This document contains no calculations or measurements, only machine-learned estimates of what each named method would give. Some random noise has been added.

For a system consisting of a vacancy decorated with two S and two Al on adjacent substitutional sites in silicon, the estimated HSE06 cluster binding energy (isolated neutral vacancy and dopants minus the neutral cluster) is about 7.3 eV.
According to estimated r2SCAN, the segregation energy (minimum dopant energy over interface sites minus its energy within the semiconductor) for the YRh/Si(111) heterointerface hosting the vanadium interstitial (remark: an idealized interface) equals -2.3 eV.
As for the first-neighbour pair formed by a single Zn interstitial and an interstitial Cl atom in Ga2O3 (remark: all defects neutral), the pairwise binding energy with estimated HSE06 comes out at 2.1 eV.
Based on estimated r2SCAN, the segregation energy for the Pt3In/Si(001) interface with Al at a site normally held by Si (remark: an idealized interface) is estimated at -1.8 eV.
